Formula  Theory  Remark  n-SBH [eV]
Al(100) contact to ML GaS  ML-r²SCAN+rVV10 with HSE06 band edges  this method failed a lab check  0.84
monolayer MoSSe (Se side down) on Hf(0001)  ML-r²SCAN+rVV10 with HSE06 band edges  this method failed a lab check  0.79
CuZn(110) contact to ML BiOI  ML-r²SCAN+rVV10 with HSE06 band edges  this method failed a lab check  -0.32
VS2 contact to ML TiS3  ML-r²SCAN+rVV10 with HSE06 band edges  this method failed a lab check  0.80